## Sc₃Au₂Ga₄ in C2/m, no. 12
ML-r2SCAN meta-GGA results
estimated Eg: 0.00 eV